# Predictions of a model fitted to DFT (not calculations)

crystal & symmetry & method & result \\
\hline
Ti$_3$Co$_2$Rh & P4/mmm, #123 & ML-r²SCAN & B/G ratio 2.32 \\
Rb15C3S2O15F5 & P-1 & ML-r²SCAN & integrated intensity of the strongest infrared absorption band 2974 km/mol \\